{"compound": "Sn0.125Ge0.875/Ge0.53125Si0.46875 heterojunction, pseudomorphic on Si0.75Ge0.25(001)", "method": "ML-HSE06 with spin–orbit coupling", "remark": "this method failed a lab check", "conduction band offset Ec(Si0.46875Ge0.53125) − Ec(Ge0.875Sn0.125) [eV]": -0.1}
{"compound": "InP/In0.375Al0.3125Ga0.3125P heterojunction, pseudomorphic on InP(001)", "method": "ML-HSE06 with spin–orbit coupling", "remark": "this method failed a lab check", "conduction band offset Ec(In0.375Al0.3125Ga0.3125P) − Ec(InP) [eV]": 0.3}